Machine-learning estimates, not calculations

ScNi2 (111) on top of Sr2PdO3 (001); surrogate r2SCAN+rVV10 (remark: this method failed a lab check: work of separation); work of separation 1.96 J/m²
strontium (111) on top of titanium disilicide (111) (C49 structure); surrogate r2SCAN+rVV10 (remark: this method has passed no lab check, and failed one on pairs that react); work of separation 1.73 J/m²
monoclinic alumina (100) on top of nickel phosphorus trisulfide (001); surrogate r2SCAN+rVV10; work of separation 0.36 J/m²
Ti2AlC (0001) on top of titanium dioxide (101) [P42/mnm]; surrogate r2SCAN+rVV10 (remark: this method failed a lab check: work of separation); work of separation 3.65 J/m²